ML GaSe on a graphite electrode by ML-r2SCAN+rVV10 with HSE06 band edges (remark: this method failed a lab check) → electron barrier height 1.20 eV